Crystal; Symmetry; Theory; Hole eff. mass [m0]
K2TaNbTl4S8; Cmc21; ML-r2SCAN+rVV10; 1.35